Surrogate-model predictions

hexagonal BN, Re incorporated on the B sublattice complexed with a missing N atom; estimated DFT-HSE06; E<sub>bind</sub> (positive if bound) for Re<sub>B</sub> (q = 0) + v<sub>N</sub> (q = +1) -> (Re<sub>B</sub>–v<sub>N</sub>) (q = +1) 4.25 eV
InP, La incorporated on the In sublattice complexed with Zr incorporated on the In sublattice; ML-predicted DFT-HSE06; E<sub>bind</sub> (positive if bound) for neutral pair from neutral constituents 0.03 eV
zincblende BAs, Al incorporated on the B sublattice complexed with a Li interstitial; ML-predicted DFT-HSE06; E<sub>bind</sub> (positive if bound) for Al<sub>B</sub> (q = 0) + Li<sub>i</sub> (q = +1) -> (Al<sub>B</sub>–Li<sub>i</sub>) (q = +1) 0.15 eV
ceria (CeO<sub>2</sub>) (Fm-3m), F incorporated on the O sublattice complexed with Si incorporated on the O sublattice; estimated DFT-HSE06; E<sub>bind</sub> (positive if bound) for F<sub>O</sub> (q = +1) + Si<sub>O</sub> (q = +4) -> (F<sub>O</sub>–Si<sub>O</sub>) (q = +5) -0.18 eV
Ge, substitutional As complexed with substitutional Zn; ML-DFT-HSE06; E<sub>bind</sub> (positive if bound) for Fermi level at the conduction band minimum 0.87 eV
zinc-blende CdTe (F-43m), Al on Cd's site next to Si on Cd's site; ML-predicted DFT-HSE06; E<sub>bind</sub> (positive if bound) for Al<sub>Cd</sub> (q = +1) + Si<sub>Cd</sub> (q = 0) -> (Al<sub>Cd</sub>–Si<sub>Cd</sub>) (q = +1) 0.2 eV
zincblende SiC, B incorporated on the Si sublattice complexed with Cl incorporated on the C sublattice; surrogate DFT-HSE06; E<sub>bind</sub> (positive if bound) for B<sub>Si</sub> (q = -1) + Cl<sub>C</sub> (q = +2) -> (B<sub>Si</sub>–Cl<sub>C</sub>) (q = +1) 2.58 eV
2H-WS<sub>2</sub> (P6<sub>3</sub>/mmc), Mg incorporated on the W sublattice complexed with a missing W atom; surrogate DFT-HSE06; E<sub>bind</sub> (positive if bound) for Mg<sub>W</sub> (q = 0) + v<sub>W</sub> (q = -1) -> (Mg<sub>W</sub>–v<sub>W</sub>) (q = -1) 1.92 eV
AlN, Ni incorporated on the Al sublattice complexed with a missing N atom; ML-estimated DFT-HSE06; E<sub>bind</sub> (positive if bound) for Ni<sub>Al</sub> (q = -1) + v<sub>N</sub> (q = +1) -> (Ni<sub>Al</sub>–v<sub>N</sub>) (q = 0) 1.65 eV
m-ZrO<sub>2</sub>, Sc incorporated on the Zr sublattice complexed with Te incorporated on the O sublattice; ML-DFT-HSE06; E<sub>bind</sub> (positive if bound) for Sc<sub>Zr</sub> (q = -1) + Te<sub>O</sub> (q = 0) -> (Sc<sub>Zr</sub>–Te<sub>O</sub>) (q = -1) 0.43 eV
monoclinic HfZrO<sub>4</sub> (Pc), B incorporated on the Hf sublattice complexed with Br incorporated on the O sublattice, ordered mixed crystal; ML-predicted DFT-HSE06; E<sub>bind</sub> (positive if bound) for neutral pair from neutral constituents 5.9 eV
rhombohedral LaAlO<sub>3</sub> (R-3c), Mo incorporated on the Al sublattice complexed with Na incorporated on the Al sublattice; surrogate DFT-HSE06; E<sub>bind</sub> (positive if bound) for Fermi level in the middle of the gap 0.76 eV